Surrogate-model predictions

Compound; Space group; Case; Method; Result
wurtzite GaN; -; Y-S pair (Y_Ga–S_N); ML-predicted HSE06; Eb (isolated defects minus complex) for S_N⁺ + Y_Ga⁰ ⇌ (S_N–Y_Ga)⁺ -0.15 eV
diamond-cubic Ge; Fd-3m; Si on Ge's site next to interstitial Cu; ML-predicted HSE06; Eb (isolated defects minus complex) for Si_Ge⁰ + Cu_i⁺ ⇌ (Si_Ge–Cu_i)⁺ 0.04 eV
sinoite (Si2N2O); -; Co-N pair (Co_i–N_Si); ML-estimated HSE06; Eb (isolated defects minus complex) for N_Si²⁻ + Co_i⁰ ⇌ (N_Si–Co_i)²⁻ 4.31 eV
2H-AlN; -; O-C pair (O_N–C_Al); ML-HSE06; Eb (isolated defects minus complex) for C_Al³⁻ + O_N⁻ ⇌ (C_Al–O_N)⁴⁻ 3.17 eV